Rough figures, taken from calculations and perturbed at random

m-zirconium oxide, Ge-Nb pair (GeZr–NbZr) by approximate HSE => Eb (n-type limit, EF = Ec, positive if bound) -0.15 eV
alpha-gallium mononitride, As-Be pair (AsN–BeGa) by approximate HSE (remark: As_N–Be_Ga(+4) can rearrange into a lower defect; As_N–Be_Ga(+4) has rearranged away from the named sites; As_N–Be_Ga(+4) may not be converged; As_N–Be_Ga can rearrange into a lower defect) => Eb (As_N^+1 + Be_Ga^0 + 3 h⁺ ⇌ (As_N–Be_Ga)^+4, positive if bound) 2.53 eV
ZB indium monophosphide, Si-vacancy pair (SiIn–VP) by approximate HSE => Eb (Si_In^+1 + V_P^-1 ⇌ (Si_In–V_P)^0, positive if bound) -0.27 eV
α-aluminium oxide, La-Mg pair (LaAl–MgAl) by approximate HSE => Eb (neutral pair from neutral constituents, positive if bound) 1 eV
A-lanthanum(III) oxide, F-vacancy pair (FO–VLa) by approximate HSE (remark: the host may rearrange around F_O–v_La(0); F_O–v_La can rearrange into a lower defect; a level of F_O(0) may be missing; the host may rearrange around v_La(0)) => Eb (neutral pair from neutral constituents, positive if bound) 4.57 eV
4H-carborundum, As-N pair (AsSi–NC) by approximate HSE => Eb (As_Si^+1 + N_C^+1 + e⁻ ⇌ (As_Si–N_C)^+1, positive if bound) 0.26 eV
alpha-quartz SiO2 (P3221), Zr on Si's site next to interstitial O by approximate HSE => Eb (Zr_Si^0 + O_i^+1 + h⁺ ⇌ (Zr_Si–O_i)^+2, positive if bound) 1.88 eV
ferroelectric orthorhombic hafnium dioxide, Si-Si pair (SiHf–SiHf) by approximate HSE => donor ionization energy (+1/0) 5.07 eV